Approximate values from a learned model for materials that may not exist (not first-principles results).

With ML-r2SCAN+rVV10, we obtain for the Ti3C2Cl2/monolayer BiOCl contact an unrelaxed interfacial cleavage energy of 0.21 J m-2. With ML-HSE06 hybrid DFT, we obtain for Sc2GeO5 [Pnma] an electronic dielectric constant of 3.96. Calculations on amorphous SiYOx (Si:Y = 97:3) with an ML model of a learned potential yield a mass density ρ_m of 2.26 g cm⁻³. Calculations on the (116) surface of Mg3Sr2Ge3 [Immm] with an ML model of the study of adsorption in HSE06+D4 (starting from r2SCAN+rVV10's structures) yield an energy of adsorption of sulfur from D4-corrected HSE06 of -2.11 eV. Calculations on Ga2AsSb(001) contacted by PdZn with ML-r2SCAN meta-GGA yield an interfacial energy σ of 0.74 J m-2. Calculations on a film of tetragonal ZnF2(110) on cubic CdS(110), coincidence cell 2 with ML-r2SCAN+rVV10 with HSE06 band edges yield a valence band step from CdS to ZnF2 of -2.87 eV. Calculations on RbWSbO6 [Ima2] with ML-r2SCAN meta-GGA yield a static dielectric constant κ of 16.9. Calculations on Cr2Mn4Zn3C3 [C2/c] with ML-r2SCAN meta-GGA yield a ΔE_f of -0.05 eV/atom. Calculations on InAlCa2 [Fm-3m] with ML-r2SCAN meta-GGA yield a bulk modulus K of 38.3 GPa. Calculations on Zn2SiS4 [C2/c] (temperature: 300) with ML-r2SCAN meta-GGA yield a Tr(κ_L)/3 of the isotopically pure material at 300 K (BTE, r2SCAN functional) of 6.9 W m-1 K-1. Calculations on a dilute Y solute in C [P63/mmc] with ML-r2SCAN+rVV10 yield a ΔH_sol (elemental solute reference) of 6.16 eV. Calculations on Ta16LaCs3P16 [I4/m] with ML-r2SCAN meta-GGA yield a ΔE_f of -0.88 eV/atom. With ML-r2SCAN meta-GGA, we obtain for In2Ni6U3 [Im-3m] a bulk modulus K of 114 GPa. With ML-HSE06 + spin-orbit coupling, we obtain for the Ga0.1875In0.8125As/Ga0.5625In0.4375Sb interface, strained to GaSb (001) (remark: this method failed a lab check) a valence band step from In0.4375Ga0.5625Sb to In0.8125Ga0.1875As of -0.66 eV. Calculations on an Ir(111) coating on Ti-terminated Ti3AlC2(0001) with ML-r2SCAN+rVV10 (remark: this method failed a lab check) yield a work of separation of 6.26 J m-2. With ML-r2SCAN with HSE06 band edges, we obtain for β-Ga2O3(001) contacted by PdZn (remark: this method failed a lab check) a Schottky barrier height for electrons of 1.01 eV. Calculations on VFe2Ir9 [Pmm2] with ML-r2SCAN meta-GGA yield a bulk modulus K of 318 GPa. With ML-r2SCAN+U, we obtain for double perovskite MgCa2TeO6 (at 300 kelvin) a k_L (no isotope scattering) of 6.1 W m-1 K-1. Calculations on a GaN channel with a Ge0.6Ti0.4O1.22N0.52 dielectric with ML-r2SCAN with hybrid band edges (remark: a learned potential made the glass; this method failed a lab check) yield a conduction-edge offset (barrier for electrons) of 0.83 eV. Calculations on C22H30N12BaO8 [P-1] with ML-r2SCAN+rVV10 yield a CBM effective mass of 13.2 m0. Calculations on the (11-1) surface of In3Ga2Au5N10 [C2/m] with ML-r2SCAN meta-GGA yield an ionization energy of 5.26 eV. With ML-r2SCAN meta-GGA, we obtain for InZn8Mg3 [R-3m] an ω_p of 6.37 eV. With ML-HSE06 hybrid DFT, we obtain for MgZrO3 [P4cc] an estimated E_gap of 5.21 eV. With ML-r2SCAN meta-GGA, we obtain for GaBH4 [Pnma] a static dielectric constant κ of 10.1. Calculations on the Ga0.75In0.25As/AlP0.1875As0.8125 interface, strained to GaAs0.875P0.125 (001) with ML-HSE06 + spin-orbit coupling (remark: this method failed a lab check) yield a valence band step from AlAs0.8125P0.1875 to In0.25Ga0.75As of 0.79 eV. Calculations on Li2Ge3O7 [Pbcm] with ML-r2SCAN meta-GGA yield a static dielectric constant κ of 9.1. With ML-r2SCAN+rVV10 with HSE06 band edges, we obtain for O on the S site (O(S)) in AuAsS [Pca2_1] (growth conditions most conducive to defect formation) (remark: further charges may be stable) a defect formation energy at mid-gap of 1.32 eV. Calculations on Sn7Cd16Sc8Ge [P4/mmm] with ML-r2SCAN meta-GGA yield a bulk modulus K of 70 GPa. Calculations on the (010) surface of Al5Cu6 [Cm] with ML-r2SCAN meta-GGA yield a workfunction of 4.68 eV. With ML-DFT (PBEsol), we obtain for the (001) surface of GaNa6Ge2 [C2/m] a surface energy of 0.26 J m-2. Calculations on Cl solute in Ag at 650 K with ML-r2SCAN meta-GGA yield a free energy of grain boundary segregation of -0.49 eV. Calculations on the neutral Co vacancy (V(Co)) in Ag3CoLa [I4mm] (Co-rich conditions) with ML-r2SCAN meta-GGA yield an energy of formation of 0.30 eV.